The ML-estimated bulk modulus B exhibited by Li2Cr0.2Pr0.8O3 is 92 GPa.

Similarly, the ML-estimated bulk modulus K of ZrSiS4 is 42 GPa.

Sample: MgRe2O6. Known ML-estimated bulk modulus: 208 gigapascals.

The ML-estimated bulk modulus B of Ce2Dy2CoO7 is on the order of 110 GPa.